Rough figures, taken from calculations and perturbed at random.

System: the F(O)–Ti(Hf) complex in monoclinic HfO2; functional: approximate r2SCAN; lowest energy found relative to the nearest pair (charge +1, 3.92 Å apart): about 0.00 eV.
Approximate r2SCAN+rVV10 puts the work of separation for NiSi(011) [Pnma] grown on Ta2Si(101) [I4/mcm] at 3.6 J/m².
Here the free energy of segregation to grain boundaries for a solid solution of chromium in molybdenum at a temperature of 550 K is given by approximate r2SCAN as -0.43 eV.
The approximate r2SCAN functional places the activation energy of diffusion for Zn migration by the vacancy mechanism in Ag (Fm-3m, fcc, on Ag's site, paired with a vacancy of Ag) at 1.00 eV.
Within approximate HSE06, the binding energy (positive if they attract) (between neutral defects) for the Be(In)–Mg(In) complex in zinc-blende InP (F-43m, No. 216) comes to 0.2 eV.
The approximate r2SCAN functional places the shift of the band offsets (In0.5Al0.5As less In0.5Ga0.5As) for interfacial As-site Bi in the In0.5Al0.5As/In0.5Ga0.5As(001) heterostructure (0.72×10¹⁴/cm²) at about 0.0 eV.
For reference, the approximate HSE06 + spin-orbit coupling electron barrier from the first layer into the second for the junction between Ge and Zn0.6875Hg0.3125S on a (110) GaAs substrate (remark: this method failed a lab check: barrier for electrons) is -0.23 eV.
For reference, the approximate HSE06 transition level above valence band (0/-1) for Ti on Zr's site next to Y on Zr's site in monoclinic ZrO2 (P21/c) is about 0.84 eV.
In the case of diffusion of interstitial Li in 3C-SiC (F-43m, No. 216, charge state +1), the migration barrier (in all three dimensions) from approximate HSE06 is 2.50 eV.
For B for Si in plane 3 (site 1, with 4 Si as neighbours) at a contact of amorphous Ti0.50Si0.50 on Si, wide sample 1, approximate r2SCAN (VASP, unrelaxed) gives the segregation energy from the bulk as -0.85 eV.
When interstitial Cu at the Al0.5Ga0.5As/GaAs(001) interface (0.78×10¹⁴/cm²) is treated with approximate r2SCAN, the segregation energy (from the interior of GaAs) is -0.20 eV.
As for the Hf–vacancy pair moving on the Sc sublattice in bixbyite Sc2O3 (Ia-3, No. 206, charge state -2), the migration barrier (in all three dimensions) with approximate r2SCAN comes out at about 2.89 eV.
According to approximate r2SCAN (Ansatz, unrelaxed), the shift of the electron barrier for a-Ti0.50Si0.50/Si interface model 10 with B_Si in plane 3 (site 2, 4 Si in the first shell) equals 0.69 eV.
The approximate r2SCAN+rVV10 value of the work of separation for ScSb(100) [Fm-3m] grown on MgSc2S4(110) [Fd-3m] (remark: this method failed a lab check: work of separation) is 0.46 J/m².
